Neural-network predictions for real and hypothetical materials.

compound & theory & remark & electron barrier [eV] \\
\hline
AlN(000-1) with an YPb2 overlayer & ML-r2SCAN with HSE06 band edges & this method failed a lab check & 2.46 \\
GaP(100) with a PtSn2 overlayer & ML-r2SCAN with HSE06 band edges & this method failed a lab check & 1.35 \\
Au2Pb on 3C-SiC(110) & ML-r2SCAN with HSE06 band edges & this method failed a lab check & 0.52 \\
VSi2 on β-Ga2O3(001) & ML-r2SCAN with HSE06 band edges & this method failed a lab check & 0.25 \\
diamond(100) with a HfNi2Ga overlayer & ML-r2SCAN with HSE06 band edges & this method failed a lab check & 4.23 \\
6H-SiC(0001) with a VP overlayer & ML-r2SCAN with HSE06 band edges & this method failed a lab check & 0.75 \\
4H-SiC(0001) with a Pt2Si overlayer & ML-r2SCAN with HSE06 band edges & this method failed a lab check & 1.80 \\
Er3Si5 on H-terminated diamond(110) & ML-r2SCAN with HSE06 band edges & this method failed a lab check; 4f levels left out & 4.63 \\
N-terminated diamond(110) with a Ti2Pd overlayer & ML-r2SCAN with HSE06 band edges & this method failed a lab check & 2.67 \\
AlP(001) with a NbNi3 overlayer & ML-r2SCAN with HSE06 band edges & this method failed a lab check & 0.74 \\
ZnO(10-10) with a Ti2Pd overlayer & ML-r2SCAN with HSE06 band edges & this method failed a lab check & -0.28 \\
BAs(001) with a V2Ga5 overlayer & ML-r2SCAN with HSE06 band edges & this method failed a lab check & 1.25 \\
AlAs(001) with a ScGa3 overlayer & ML-r2SCAN with HSE06 band edges & this method failed a lab check & 0.59 \\
GaAs(100) with a Pd3Sn overlayer & ML-r2SCAN with HSE06 band edges & this method failed a lab check & 0.70 \\
β-Ga2O3(001) with a VGe2 overlayer & ML-r2SCAN with HSE06 band edges & this method failed a lab check & 0.41 \\
NbPtSi on GaN(10-10) & ML-r2SCAN with HSE06 band edges & this method failed a lab check & 0.89 \\
AlN(000-1) with a MgAg overlayer & ML-r2SCAN with HSE06 band edges & this method failed a lab check & 2.28 \\
AlGaN2(000-1) with a RuB2 overlayer & ML-r2SCAN with HSE06 band edges & this method failed a lab check & 1.23 \\
GaP(110) with a Ta3B4 overlayer & ML-r2SCAN with HSE06 band edges & this method failed a lab check & 1.11 \\
diamond(111) with a V2Ga5 overlayer & ML-r2SCAN with HSE06 band edges & this method failed a lab check & 4.12 \\
YAu on AlGaN2(000-1) & ML-r2SCAN with HSE06 band edges & this method failed a lab check & 1.64 \\
Ge(100) with a PtAl2 overlayer & ML-r2SCAN with HSE06 band edges & this method failed a lab check & 0.65 \\
β-Ga2O3(-201) with a Ca overlayer & ML-r2SCAN with HSE06 band edges & this method failed a lab check & -0.29 \\
BeTe(110) with a Pt3Ga overlayer & ML-r2SCAN with HSE06 band edges & this method failed a lab check & 1.82 \\